Properties predicted by machine learning for materials that may not exist (not simulated directly).

Q: What does ML-r²SCAN with HSE06's shift give for non-crystalline Al₂O₃-GeO₂ (molar ratio 75.4:24.6) (remark: a learned potential made the glass; this method failed a lab check)?
A: The predicted Tauc gap is 4.92 eV.

Q: What does ML-r²SCAN with HSE06's shift give for amorphous Ta78Ti19Si3 oxide (remark: a learned potential made the glass; this method failed a lab check)?
A: The predicted Tauc gap is 4.45 eV.